Output of a DFT surrogate for real and hypothetical materials (not first-principles results):

Task: estimate the ML-HSE06 result for CsInMo2O8 (P2/c).
Answer: refractive index 1.8